- PtSe2 (Pbca), neutral vacancy on the selenium sublattice, at the Se-rich extreme: ML-r2SCAN+rVV10 formation energy 2.3 eV